NbSi2/c-BN (001) Schottky junction by ML-DFT-r2SCAN => interfacial energy 4.3 J/m2
LaZn4 on 6H-SiC(0001) by ML-DFT-r2SCAN => interfacial energy 1.7 J/m2